A fitted model's guesses for possibly hypothetical materials:

When orthorhombic GaZnON (Pmn21, no. 31) is calculated with ML-r2SCAN, the rigidity modulus is 75 GPa.
When a (0 1 0) slab of orthorhombic PaGa2 intermetallic (Cmcm, no. 63) is calculated with an ML model of the study of adsorption in HSE06 (starting from r2SCAN's structures), the Ead of S using HSE06 is -2.12 eV.
We ran ML-r2SCAN on orthorhombic Ga2BPAu2 (Pnnm, no. 58) and found that its Drude plasma energy ħΩ_p is 3.84 eV.
When the (110) surface of Cs2ZrMoO6 (Fm-3m) is calculated with ML-r2SCAN, the surface formation energy is 0.65 J/m^2.